crystal & system & functional & ionization energy [eV] \\
\hline
triclinic Mg$_2$V$_2$O$_7$(100) slab & from the bulk band edges & ML-HSE06 hybrid DFT & 9.11 \\